In$_x$Ga$_{1-x}$As (x = 0.125)/Si, pseudomorphic on Ge(001) by ML-HSE06+SOC (remark: this method failed a lab check) → VBO (In$_{0.125}$Ga$_{0.875}$As relative to Si) 0.10 eV
In$_x$Ga$_{1-x}$Sb (x = 0.25)/In$_x$Ga$_{1-x}$As (x = 0.75), pseudomorphic on GaSb(001) by ML-HSE06+SOC (remark: this method failed a lab check) → VBO (In$_{0.25}$Ga$_{0.75}$Sb relative to In$_{0.75}$Ga$_{0.25}$As) 0.57 eV
In$_x$Ga$_{1-x}$As (x = 0.75)/GaAs$_{1-x}$Sb$_x$ (x = 0.375), pseudomorphic on GaAs(110) by ML-HSE06+SOC (remark: this method failed a lab check) → VBO (In$_{0.75}$Ga$_{0.25}$As relative to GaAs$_{0.625}$Sb$_{0.375}$) -0.23 eV
Hg$_x$Mg$_{1-x}$Te (x = 0.4375)/Hg$_x$Cd$_{1-x}$Te (x = 0.4375), pseudomorphic on InSb(110) by ML-HSE06+SOC (remark: this method failed a lab check) → VBO (Hg$_{0.4375}$Mg$_{0.5625}$Te relative to Hg$_{0.4375}$Cd$_{0.5625}$Te) -0.35 eV
Si$_{1-x}$Sn$_x$ (x = 0.0625)/Si$_{1-x}$Ge$_x$ (x = 0.53125), pseudomorphic on Si(001) by ML-HSE06+SOC (remark: this method failed a lab check) → VBO (Si$_{0.9375}$Sn$_{0.0625}$ relative to Si$_{0.46875}$Ge$_{0.53125}$) -0.29 eV
Al$_x$Ga$_{1-x}$As (x = 0.1875)/In$_x$Al$_{1-x}$As (x = 0.25), pseudomorphic on InP(001) by ML-HSE06+SOC (remark: this method failed a lab check) → VBO (Al$_{0.1875}$Ga$_{0.8125}$As relative to In$_{0.25}$Al$_{0.75}$As) 0.40 eV
InAs/AlAs0.8125P0.1875 on InP(001) by ML-HSE06+SOC (remark: this method failed a lab check) → VBO (InAs relative to AlAs$_{0.8125}$P$_{0.1875}$) 0.56 eV
GaAs/Al$_x$Ga$_{1-x}$P (x = 0.375), pseudomorphic on AlAs$_{0.3125}$P$_{0.6875}$(001) by ML-HSE06+SOC (remark: this method failed a lab check) → VBO (GaAs relative to Al$_{0.375}$Ga$_{0.625}$P) 0.79 eV
In$_x$Ga$_{1-x}$As (x = 0.5)/Hg$_{0.5}$Zn$_{0.25}$Cd$_{0.25}$S$_{0.1875}$Se$_{0.8125}$, pseudomorphic on InP(001) by ML-HSE06+SOC (remark: this method failed a lab check) → VBO (In$_{0.5}$Ga$_{0.5}$As relative to Hg$_{0.5}$Zn$_{0.25}$Cd$_{0.25}$S$_{0.1875}$Se$_{0.8125}$) 0.45 eV
GaSb/In$_x$Al$_{1-x}$P (x = 0.8125), pseudomorphic on InAs$_{0.9375}$P$_{0.0625}$(001) by ML-HSE06+SOC (remark: this method failed a lab check) → VBO (GaSb relative to In$_{0.8125}$Al$_{0.1875}$P) 0.92 eV
AlSb/In$_{0.1875}$Al$_{0.5}$Ga$_{0.3125}$P$_{0.1875}$Sb$_{0.8125}$, pseudomorphic on InAs(001) by ML-HSE06+SOC (remark: this method failed a lab check) → VBO (AlSb relative to In$_{0.1875}$Al$_{0.5}$Ga$_{0.3125}$P$_{0.1875}$Sb$_{0.8125}$) -0.10 eV
Hg$_{0.125}$Zn$_{0.875}$S$_{0.5625}$Te$_{0.4375}$/Hg$_x$Mg$_{1-x}$S (x = 0.6875), pseudomorphic on InP(001) by ML-HSE06+SOC (remark: this method failed a lab check) → VBO (Hg$_{0.125}$Zn$_{0.875}$S$_{0.5625}$Te$_{0.4375}$ relative to Hg$_{0.6875}$Mg$_{0.3125}$S) 0.67 eV
Hg0.375Mg0.625Se/MgS0.375Te0.625 on GaAs(001) by ML-HSE06+SOC (remark: this method failed a lab check) → VBO (Hg$_{0.375}$Mg$_{0.625}$Se relative to MgS$_{0.375}$Te$_{0.625}$) -0.51 eV
Si$_{1-x}$Ge$_x$ (x = 0.1875)/Ge$_{1-x}$Sn$_x$ (x = 0.03125), pseudomorphic on Si$_{0.5}$Ge$_{0.5}$(110) by ML-HSE06+SOC (remark: this method failed a lab check) → VBO (Si$_{0.8125}$Ge$_{0.1875}$ relative to Ge$_{0.96875}$Sn$_{0.03125}$) -0.81 eV
GaSb/Al$_{0.125}$Ga$_{0.875}$As$_{0.375}$Sb$_{0.625}$, pseudomorphic on InP(001) by ML-HSE06+SOC (remark: this method failed a lab check) → VBO (GaSb relative to Al$_{0.125}$Ga$_{0.875}$As$_{0.375}$Sb$_{0.625}$) 0.39 eV
Mg$_x$Zn$_{1-x}$O (x = 0.25)/Al$_x$Ga$_{1-x}$N (x = 0.125), pseudomorphic on GaN(10−10) by ML-HSE06+SOC (remark: this method failed a lab check) → VBO (Mg$_{0.25}$Zn$_{0.75}$O relative to Al$_{0.125}$Ga$_{0.875}$N) -0.08 eV
Si/Si$_{1-x}$Ge$_x$ (x = 0.125), pseudomorphic on Si$_{0.375}$Ge$_{0.625}$(001) by ML-HSE06+SOC (remark: this method failed a lab check) → VBO (Si relative to Si$_{0.875}$Ge$_{0.125}$) -0.06 eV
GaSb/Al$_{0.5}$Ga$_{0.5}$As$_{0.875}$P$_{0.125}$, pseudomorphic on GaSb(001) by ML-HSE06+SOC (remark: this method failed a lab check) → VBO (GaSb relative to Al$_{0.5}$Ga$_{0.5}$As$_{0.875}$P$_{0.125}$) 0.53 eV
Al$_x$Ga$_{1-x}$Sb (x = 0.75)/Hg$_{0.1875}$Zn$_{0.8125}$Se$_{0.25}$Te$_{0.75}$, pseudomorphic on AlSb(110) by ML-HSE06+SOC (remark: this method failed a lab check) → VBO (Al$_{0.75}$Ga$_{0.25}$Sb relative to Hg$_{0.1875}$Zn$_{0.8125}$Se$_{0.25}$Te$_{0.75}$) 0.43 eV
In$_{0.8125}$Ga$_{0.1875}$As$_{0.875}$Sb$_{0.125}$/Al$_{0.6875}$Ga$_{0.3125}$As$_{0.625}$Sb$_{0.375}$, pseudomorphic on GaSb(001) by ML-HSE06+SOC (remark: this method failed a lab check) → VBO (In$_{0.8125}$Ga$_{0.1875}$As$_{0.875}$Sb$_{0.125}$ relative to Al$_{0.6875}$Ga$_{0.3125}$As$_{0.625}$Sb$_{0.375}$) -0.02 eV
Al$_x$Ga$_{1-x}$P (x = 0.875)/Al$_x$Ga$_{1-x}$As (x = 0.0625), pseudomorphic on AlAs$_{0.8125}$P$_{0.1875}$(001) by ML-HSE06+SOC (remark: this method failed a lab check) → VBO (Al$_{0.875}$Ga$_{0.125}$P relative to Al$_{0.0625}$Ga$_{0.9375}$As) -0.85 eV
Al$_x$Ga$_{1-x}$As (x = 0.6875)/In$_{0.375}$Al$_{0.375}$Ga$_{0.25}$P, pseudomorphic on Ge(001) by ML-HSE06+SOC (remark: this method failed a lab check) → VBO (Al$_{0.6875}$Ga$_{0.3125}$As relative to In$_{0.375}$Al$_{0.375}$Ga$_{0.25}$P) 0.27 eV
Zn$_{0.125}$Cd$_{0.4375}$Mg$_{0.4375}$S/Al$_{0.25}$Ga$_{0.75}$As$_{0.8125}$Sb$_{0.1875}$, pseudomorphic on GaAs(001) by ML-HSE06+SOC (remark: this method failed a lab check) → VBO (Zn$_{0.125}$Cd$_{0.4375}$Mg$_{0.4375}$S relative to Al$_{0.25}$Ga$_{0.75}$As$_{0.8125}$Sb$_{0.1875}$) -2.06 eV
InP$_{1-x}$Sb$_x$ (x = 0.625)/In$_{0.1875}$Al$_{0.8125}$As$_{0.4375}$Sb$_{0.5625}$, pseudomorphic on InAs(001) by ML-HSE06+SOC (remark: this method failed a lab check) → VBO (InP$_{0.375}$Sb$_{0.625}$ relative to In$_{0.1875}$Al$_{0.8125}$As$_{0.4375}$Sb$_{0.5625}$) 0.44 eV
CdTe/Ge, pseudomorphic on Si$_{0.75}$Ge$_{0.25}$(001) by ML-HSE06+SOC (remark: this method failed a lab check) → VBO (CdTe relative to Ge) -0.12 eV
AlAs$_{1-x}$P$_x$ (x = 0.5625)/In$_{0.3125}$Al$_{0.375}$Ga$_{0.3125}$As, pseudomorphic on GaAs$_{0.5625}$Sb$_{0.4375}$(110) by ML-HSE06+SOC (remark: this method failed a lab check) → VBO (AlAs$_{0.4375}$P$_{0.5625}$ relative to In$_{0.3125}$Al$_{0.375}$Ga$_{0.3125}$As) -0.41 eV
Ge0.875Sn0.125/Si0.34375Ge0.65625 on In0.35Ga0.65As(110) by ML-HSE06+SOC (remark: this method failed a lab check) → VBO (Ge$_{0.875}$Sn$_{0.125}$ relative to Si$_{0.34375}$Ge$_{0.65625}$) 0.22 eV
In$_{0.5}$Al$_{0.0625}$Ga$_{0.4375}$As/Al$_{0.625}$Ga$_{0.375}$As$_{0.4375}$Sb$_{0.5625}$, pseudomorphic on GaAs(001) by ML-HSE06+SOC (remark: this method failed a lab check) → VBO (In$_{0.5}$Al$_{0.0625}$Ga$_{0.4375}$As relative to Al$_{0.625}$Ga$_{0.375}$As$_{0.4375}$Sb$_{0.5625}$) -0.33 eV
Zn$_x$Cd$_{1-x}$Se (x = 0.5)/Zn$_x$Cd$_{1-x}$Se (x = 0.5625), pseudomorphic on Ge(001) by ML-HSE06+SOC (remark: this method failed a lab check) → VBO (Zn$_{0.5}$Cd$_{0.5}$Se relative to Zn$_{0.5625}$Cd$_{0.4375}$Se) 0.01 eV
In0.75Ga0.25As0.4375P0.5625/In0.8125Al0.1875As on In0.75Al0.25As(001) by ML-HSE06+SOC (remark: this method failed a lab check) → VBO (In$_{0.75}$Ga$_{0.25}$As$_{0.4375}$P$_{0.5625}$ relative to In$_{0.8125}$Al$_{0.1875}$As) -0.05 eV
In$_x$Ga$_{1-x}$As (x = 0.4375)/In$_{0.9375}$Ga$_{0.0625}$P$_{0.3125}$Sb$_{0.6875}$, pseudomorphic on InP(001) by ML-HSE06+SOC (remark: this method failed a lab check) → VBO (In$_{0.4375}$Ga$_{0.5625}$As relative to In$_{0.9375}$Ga$_{0.0625}$P$_{0.3125}$Sb$_{0.6875}$) -0.77 eV
Al$_x$Ga$_{1-x}$N (x = 0.25)/In$_x$Al$_{1-x}$N (x = 0.125), pseudomorphic on AlN(0001) by ML-HSE06+SOC (remark: this method failed a lab check) → VBO (Al$_{0.25}$Ga$_{0.75}$N relative to In$_{0.125}$Al$_{0.875}$N) 0.28 eV